Machine-learned estimates follow: all values approximate what the named method would give, and none is a calculation or measurement. Some random noise has been added.

Applied to the nearest-neighbour pair of an interstitial O atom and As substituting for Zr in ZrSiO4 (remark: all defects neutral), surrogate HSE06 gives the binding energy as about 3.3 eV.
Here the binding energy (drop in energy from two distant neutral defects to one neutral pair) for an extra Au atom on the monolayer next to the N adatom in monolayer WSe2 is given by surrogate HSE06 as 0.3 eV.
If surrogate HSE06 is used for one B atom in an interstitial position adjacent to a vacant Se site in zinc-blende ZnSe, the resulting pairing energy (isolated neutral defects minus neutral pair, positive if bound) is 3.16 eV.
Based on surrogate HSE06, the association energy (energy released on pairing, with all species neutral) for bulk 2H-MoS2 containing Re at a site normally held by Mo and substitutional As on the S site as nearest neighbours is estimated at 0.7 eV.
The surrogate HSE06 prediction for the neutral-pair binding energy of the 1NN complex of one Hf atom in an interstitial position with the Al-on-Ca substitution in fluorite CaF2 is 0.55 eV.
